compound  symmetry  system  functional  remark  result
glassy Al11.7Sn10.9Zr7.9Zn7.2O62.3  -  -  ML-r2SCAN+rVV10  a learned potential made the glass  density 5.3 g/cm³
Hg solute in Ni at 700 K  -  -  ML-r2SCAN  -  free energy of segregation to grain boundaries -0.8 eV
C7H5MnNO5  P21/c  -  ML-r2SCAN+rVV10  -  shear modulus 14 GPa
KNiF3(100)/CoAsS(010) junction  -  -  ML-r2SCAN+rVV10  this method failed a lab check  work of separation 0.7 J/m²
NiTa on amorphous Al2O3 with 7 O/nm² between them  -  -  ML-r2SCAN  a learned potential made the glass  unrelaxed work of separation 2.1 J/m²
As2 Rh2 Ru4 Sr1  C2/m  -  ML-HSE06  -  predicted band gap 0.0 eV
Pd solute in Ta at 800 K  -  -  ML-r2SCAN  -  free energy of segregation to grain boundaries -0.5 eV
H3VO4  Pnma  -  ML-r2SCAN  -  static dielectric constant 7
glassy Ta13Ba13.4Nb7.9O65.7  -  -  ML-r2SCAN  a learned potential made the glass  static dielectric constant 15
Zr  P63/mmc  dilute Ta solute  ML-r2SCAN  -  heat of solution from its element 0.7 eV
CaF2(110)/Ba3W2O9(01-12) interface  -  -  ML-r2SCAN+rVV10 with HSE06 band edges  -  valence offset (film less substrate) -2.4 eV
interface between Pb3Mo and a-SiO2  -  -  ML-r2SCAN  a learned potential made the glass; this method failed a lab check  effective work function 3.9 eV
CdH2 (cadmium hydride)  P63/m  -  ML-r2SCAN  -  electronic permittivity by r2SCAN 4.9
glassy AlNH (atomic ratio Al:N:H = 49:42:9, mass density 2.984 g cm⁻³)  -  -  ML-r2SCAN  a learned potential made the glass  static dielectric constant 9
Ga1 Mg1 N1 O1  Pca21  H interstitial defect  an ML model of the study of a defect (r2SCAN, against HSE06's band edges)  further charges may be stable  defect's formation energy in mid-gap, under the growth that favours it 1.1 eV
Sr7Cd4N4Se5  R-3m  neutral Se vacancy, Se-rich  ML-r2SCAN+rVV10  -  formation energy 4.6 eV
ZrB2(10-11)/MgMoN2(0001) junction  -  -  ML-r2SCAN+rVV10  this method failed a lab check  work of separation 2.0 J/m²
N2 O1 Ti2  Ibca  neutral N vacancy, N-rich regime  ML-r2SCAN  -  formation energy 2.0 eV
glassy Si15.3Ge10.7Zr7.3O66.7  -  -  ML-r2SCAN  a learned potential made the glass  static dielectric constant 6.6
Ba-Pt-Ga compound BaPt2Ga2  P4/nmm  -  ML-r2SCAN  -  plasma frequency 4.4 eV
Os4NiGa6Si (osmium nickel gallium silicide)  P21  -  ML-DD-r2SCANH with spin-orbit coupling  -  predicted band gap 0.7 eV
CaZrSb (calcium zirconium antimonide)  I4/mmm  -  ML-r2SCAN, from the Fermi surface  -  mean plasma frequency 3.0 eV
glassy GeAsSe (atomic ratio Ge:As:Se = 33:26:41)  -  -  ML-r2SCAN+rVV10  a learned potential made the glass  Young's modulus 27 GPa
Cl3 H3 Pb1 S1  Cm  -  ML-r2SCAN+rVV10  -  formation energy -0.8 eV/atom
Ni(111)–TiSi-terminated Mn5Si3-type Ti5Si3(0001) interface  -  -  ML-r2SCAN+rVV10  this method failed a lab check  work of separation 4.2 J/m²
amorphous Ta41Si31Mg28 oxynitride with 40% N  -  -  an ML model of a learned potential  -  density 5.5 g/cm³
Ca1 O7 Te2  P212121  -  ML-r2SCAN  without LO-TO splitting  highest zone-center phonon 844 cm-1
Ti6Sr4Tl2N3  P3m1  (11-20) surface  ML-RPBE  -  adsorption energy of O by RPBE -2.9 eV
amorphous Ti64Sn36 oxynitride with 75% N  -  -  ML-r2SCAN with HSE06's shift  a learned potential made the glass; this method failed a lab check  predicted Tauc gap 2.4 eV
Ca-Ni-Cu compound Ca6NiCu5  Cmmm  -  ML-r2SCAN  -  shear modulus 22 GPa
Ba2Mg5Au3  Ibam  -  ML-r2SCAN  -  predicted band gap 0.0 eV
NaCd2InTe4 (sodium cadmium indium telluride)  Pmn21  Na and Cd on each other's sites, charge: 0  ML-r2SCAN  -  energy to exchange two nearby atoms 0.4 eV